Learned estimates of DFT results for materials that may not exist.

Compound & Space group & Case & Theory & Result \\
\hline
(102)-oriented CuAg$_2$SiSe$_4$ surface & I$\bar{4}$2m & - & ML-r2SCAN+rVV10 & work function 5.66 eV \\
C12H11ClN4O4 & P-1 & (001) surface, from the bulk band edges & ML-HSE & ionization energy 6.18 eV \\